Estimates, from a fitted model

For each compound: ML-estimated lattice parameter a [Å]; ML-estimated Debye temperature [K]; ML-estimated room-temperature thermal conductivity [W/(cm K)]; ML-estimated bulk modulus B [GPa]; ML-estimated rigidity modulus [GPa]
rhombohedral MgCl (#166): 3.81 330 0.25 32 17.7
cubic CaIr4Sb11In (#204): 9.1 250 0.021 100 48.1
tetragonal Rb4.8Fe1.66Zr3.2O16 (#87): 8.1 330 0.019 63 29.5
tetragonal TmSi2Ag2 (#139): 4.10 320 0.39 100 52
cubic CeP12Sb4 (#204): 9.0 310 0.029 49 32.7
hexagonal Cr6SrGe6 (#191): 5.28 430 0.029 100 70
hexagonal Ga2Lu6S (#189): 9.3 220 0.048 72 39.1
tetragonal LuCu6.4Ga5.6 (#139): 7.4 340 0.34 120 57
trigonal CuBiSb2Se6 (#163): 6.9 170 0.0070 38 14.6
trigonal SeF4 (#159): 7.4 180 0.012 10 6.8
hexagonal Bi5TiCe3 (#193): 10.1 160 0.034 61 26.6
hexagonal FeReBa (#194): 5.95 160 0.036 50 20.1
Hf5AlGa3 (P63/mcm): 8.5 290 0.12 120 77
tetragonal OsLuPO (#129): 3.77 320 0.10 180 79
ReTe2F12 (R-3): 9.7 190 0.010 18 9.9
Ba0.1Na0.66Li0.09Ti0.25Nb0.9O3 (Pm-3m): 4.64 510 0.017 130 67